Surrogate-model predictions

compound & symmetry & system & theory & result \\
\hline
diamond (C) & - & Se_C-V_C pair & ML-HSE06 & binding energy (positive if they attract) (Se_C(+2) + v_C(-1) → Se_C–v_C(+1)) 7.69 eV \\
zinc-blende InP & - & complex of Cl substituting for P and Y substituting for In & estimated HSE06 & binding energy (positive if they attract) (Cl_P(0) + Y_In(0) → Cl_P–Y_In(0)) 0.35 eV \\
zinc-blende ZnTe & - & C occupying one Zn site in the first coordination shell of a vacancy left by a missing Zn atom & surrogate HSE06 & association energy for C_Zn(+2) + v_Zn(-1) → C_Zn–v_Zn(+1) 0.98 eV \\
monoclinic HfO2 & P21/c & nearest-neighbour pair of one P atom in place of a host Hf atom and Li substituting for Hf & estimated HSE06 & energy released by the reaction Li_Hf(-3) + P_Hf(-1) → Li_Hf–P_Hf(-4) 0.14 eV \\
α-Al2O3 & R-3c & Be interstitial next to an extra, interstitial C atom & surrogate HSE06 & binding energy at E_F = the conduction band's bottom 1.51 eV \\
bulk 2H-MoS2 & - & Be_Mo-W_Mo complex & ML-HSE06 & binding energy (positive if they attract) (Be_Mo(0) + W_Mo(0) → Be_Mo–W_Mo(0)) -0.03 eV \\
zinc-blende CdTe & F-43m & first-neighbour pair formed by substitutional I on the Te site and Ca on the Cd sublattice & ML-predicted HSE06 & fixed-charge binding energy for Ca_Cd(0) + I_Te(+1) → Ca_Cd–I_Te(+1) 0.18 eV \\
3C-SiC & - & As at a site normally held by Si in the first coordination shell of the Cu_C substitutional defect & ML-HSE06 & binding energy associated with As_Si(+1) + Cu_C(-2) → As_Si–Cu_C(-1) 1.82 eV \\
wurtzite AlN & P63mc & Be_i interstitial next to interstitial beryllium & surrogate HSE06 & E_B (neutral) 0.7 eV \\
monoclinic ZrO2 & - & first-neighbour pair formed by the Zr vacancy and a vacancy on the Zr sublattice & ML-predicted HSE06 & pair binding energy (v_Zr(-2) + v_Zr(-1) → v_Zr–v_Zr(-3)) 1.4 eV \\
Hf0.5Zr0.5O2 in hafnia's polar orthorhombic form, with Hf and Zr in alternate (001) planes & - & Cd on Zr's site next to a vacancy of Zr & ML-HSE06 & neutral-state association energy 1.23 eV \\
zinc-blende GaP & F-43m & Cl substituting for P and Ga at an interstitial site side by side & ML-HSE06 & reaction energy gain for Cl_P(+1) + Ga_i(+1) → Cl_P–Ga_i(+2) 0.24 eV \\
bixbyite In2O3 & - & substitutional N on the O site with Ca on the In sublattice as its nearest neighbour & estimated HSE06 & binding energy for Ca_In(0) + N_O(+4) → Ca_In–N_O(+4) 2.26 eV \\
α-quartz SiO2 & P3221 & Re occupying one Si site as a nearest neighbour of B substituting for Si & surrogate HSE06 & binding energy of the pair in charge state -1 0.42 eV \\
Si-I & - & Ag_Si substitution paired with Ga on the Si site & estimated HSE06 & reaction energy gain for Ag_Si(0) + Ga_Si(-1) → Ag_Si–Ga_Si(-1) 0.67 eV \\
β-Ga2O3 & C2/m & Be interstitial beside a Li atom occupying a Ga site & ML-predicted HSE06 & complex binding energy, Li_Ga(-2) + Be_i(+2) → Li_Ga–Be_i(0) 2.89 eV \\
wurtzite GaN & P63mc & nearest-neighbour configuration of Be on the Ga sublattice and Si substituting for N & surrogate HSE06 & complex binding energy, Be_Ga(0) + Si_N(+5) + h⁺ → Be_Ga–Si_N(+6) 4.28 eV \\
c-BN & - & vacancy of N next to interstitial Cu & ML-estimated HSE06 & pair binding energy for a Fermi level at the conduction band's bottom 4.23 eV \\
rutile TiO2 & - & Si-on-Ti substitution next to Fe substituting for Ti & ML-predicted HSE06 & pair binding energy (Fe_Ti(0) + Si_Ti(0) → Fe_Ti–Si_Ti(0)) 0.1 eV \\
rutile GeO2 & P42/mnm & nearest-neighbor pair of a fluorine atom at an interstitial site and a nitrogen atom occupying an oxygen site & ML-predicted HSE06 & neutral binding energy 0.62 eV \\
InGaZnO4 & P2/m & Nb_In-Sn_In complex, an ordered alloy & estimated HSE06 & binding energy of the neutral pair -0.57 eV \\
germanium & - & N replacing a Ge atom next to a F interstitial & ML-predicted HSE06 & stabilization energy of the pair in N_Ge(+1) + F_i(-1) → N_Ge–F_i(0) 1.13 eV \\
2H-WSe2 & P63/mmc & O on Se's site next to Ti on W's site & ML-predicted HSE06 & binding energy (positive if they attract) (between neutral defects) 0.4 eV \\
zinc-blende GaAs & F-43m & As_Ga-V_As pair & ML-predicted HSE06 & Fermi-level-dependent binding energy at mid-gap 1.49 eV \\
beta-Si3N4 & P63/m & Be on Si's site next to Mg on Si's site & ML-predicted HSE06 & energy gain upon Be_Si(-2) + Mg_Si(-2) → Be_Si–Mg_Si(-4) -2.15 eV \\
zinc-blende ZnSe & - & Mn_Zn-H_i pair & surrogate HSE06 & pair binding energy for a Fermi level at the valence band's top 0.02 eV \\